Machine-learning estimates, not calculations

ML-r2SCAN+rVV10 gives the SrZn₂As₂ (101̄1)/La₂O₂Te (102) interface a work of separation of 0.59 J/m².
ML-r2SCAN+rVV10 gives Fe (110)/OsB₂ (210) (ruthenium diboride type) (remark: this method has passed no lab check, and failed one on pairs that react) a work of separation of 3.76 J/m².
ML-r2SCAN+rVV10 predicts that the YbIn (100)/Be (101̄0) interface has a work of separation of 2.67 J/m².
ML-r2SCAN+rVV10 predicts that the NbGa₃ (101)/CdF₂ (111) interface (remark: this method failed a lab check: work of separation) has a work of separation of 1.19 J/m².
ML-r2SCAN+rVV10 predicts that the Nb₃Te₄ (101̄0)/trigonal SiO₂ (101̄0) interface (remark: this method failed a lab check: work of separation) has a work of separation of 1.45 J/m².
ML-r2SCAN+rVV10 gives the AuSn (101̄0)/HfSe₂ (0001) interface (remark: this method failed a lab check: work of separation) a work of separation of 0.42 J/m².
ML-r2SCAN+rVV10 gives Im-3m W(110) on Pm-3m LiTl(110) a work of separation of 2.49 J/m².
ML-r2SCAN+rVV10 predicts that the TmAu (110)/Au (111) interface has a work of separation of 2.79 J/m².